# Machine-learning estimates for possibly hypothetical materials (not first-principles results)

compound	space group	system	theory	remark	result
amorphous Ga₀.₂Ge₀.₃₃Te₀.₄₇	-	-	ML-r2SCAN with HSE06's shift	a learned potential made the glass; this method failed a lab check	predicted Tauc gap 0.60 eV
BaInPd	P63/mmc	(10-14) surface	ML-RPBE	-	RPBE adsorption energy of CO -0.77 eV
SrCaSn	Pnma	interstitial Ca, in the growth that favours it most	ML-r2SCAN with HSE06 band edges	further charges may be stable	ΔH_f (E_F = E_VBM + E_g/2) 1.82 eV
CuP2Se	Pbca	Br on Se's site, in the growth that favours it most	ML-r2SCAN+rVV10 with HSE06 band edges	further charges may be stable	ΔH_f (E_F = E_VBM + E_g/2) 1.28 eV
tin carbide	Cmme, no. 67	C/Sn site exchange, charge: 0	ML-r²SCAN	-	energy required to interchange two atoms on nearby lattice sites 4.81 eV
Rb₂CaSnPbSe₄	C2/m, no. 12	-	ML-HSE	-	predicted bandgap energy 1.59 eV
La₆Bi₅Pb	R3, no. 146	-	ML-r2SCAN+rVV10	-	modulus of rigidity 25.7 GPa
TmZnAl	P-6m2	-	ML-GGA-PBEsol	4f levels left out	predicted bandgap energy 0.00 eV
Be₃Zn₄Sn₂O₁₀	P2₁, no. 4	neutral O vacancy (V_O), O-rich	ML-r2SCAN+rVV10	-	energy of formation 4.08 eV
Mg2TlAl3Te4Se4	P2	-	ML-r2SCAN+rVV10	-	ΔH_f -0.80 eV/atom
ordered Mg₀.₇₅Zn₀.₂₅Te	P4̄3m, no. 215	-	ML-r2SCAN and r2SCAN+rVV10	-	high-frequency dielectric constant 5.58
Si0.625Ge0.34375Sn0.03125/In0.0625Al0.75Ga0.1875As0.8125P0.1875 on Ge0.9Sn0.1(001)	-	-	ML-HSE06 + spin-orbit coupling	this method failed a lab check	valence band offset ΔE_v (positive if lower in the second layer) 0.60 eV
ordered W₀.₅Mo₀.₅N₂H₂ (0001) surface	P6̄m2, no. 187	-	ML-r²SCAN	-	surface energy γ 0.22 J/m²
C40H24S2	P21	Cr on H's site	ML-DD-RSH-CAM	further charges may be stable	E(−1/0) - E_VBM 3.26 eV
TbNi₂Si₂ (001) surface	I4/mmm, no. 139	-	ML-RPBE	-	N adsorption energy (RPBE) -1.25 eV
junction between Zn₀.₃₇₅Mg₀.₆₂₅Se and In₀.₈₁₂₅Ga₀.₁₈₇₅As₀.₃₇₅P₀.₆₂₅, pseudomorphic on InP(001)	-	-	ML-HSE06 + spin-orbit coupling	this method failed a lab check	valence band offset ΔE_v (positive if lower in the second layer) -1.15 eV
amorphous B₀.₇₇Nb₀.₂₃O₁.₇₃	-	-	ML-r²SCAN	a learned potential made the glass	static dielectric constant 6.79
PbTiO3/KTa0.75Nb0.25O3 on Ba0.5Pb0.5Sn0.5Ti0.5O3(001)	-	-	an ML model of a dielectric-dependent hybrid + spin-orbit coupling	this method failed a lab check	valence band offset ΔE_v (positive if lower in the second layer) 0.98 eV
Ti₂RuO₇	Cm, no. 8	-	ML-HSE	-	predicted bandgap energy 1.42 eV
Mn7In3O2	I4/mmm	(001) surface	ML-r²SCAN	-	vacuum work function 4.06 eV
Th3PuN6	P-1	-	ML-HSE	-	predicted bandgap energy 1.87 eV
Tm₅Re₂O₁₂	C2/m, no. 12	-	ML-r²SCAN	-	m_e* 5.2 m₀
potassium bismuth sulfide	P1̄, no. 2	-	ML-r2SCAN and r2SCAN+rVV10	-	static relative permittivity 25.4
CsBaZnPt2	C2/m	-	ML-r²SCAN	-	resistivity ρ at 300 K 38.3 uOhm cm
Ca₂CuGa₇	P4mm, no. 99	-	ML-r²SCAN	-	bulk modulus K 67 GPa
silicon nitride (112̄0) surface	P6₃/m, no. 176	from the bulk band edges	ML-HSE	-	ionization energy 6.70 eV
amorphous Ta35La31Hf25Al9 oxide	-	-	ML-r2SCAN+rVV10	a learned potential made the glass	Young modulus 101 GPa
magnesium orthosilicate	P321, no. 150	-	ML-r²SCAN	-	average linear thermal expansion coefficient at room temperature 7.6 ppm/°C
Nb₃WMo₈ (013) surface	Immm, no. 71	-	ML-r²SCAN	-	surface energy γ 3.22 J/m²
Na18Li9Cr2MoN15	P-1	-	ML-r²SCAN	-	hole effective mass 8.2 m₀
amorphous Al72Zr28 oxynitride with 43% N	-	-	ML-r2SCAN+rVV10	a learned potential made the glass	formation energy E_f -2.46 eV/atom
monolayer TiS3 on Bi(0001)	-	-	ML-r2SCAN+rVV10	-	W_ad (unrelaxed) 0.35 J/m²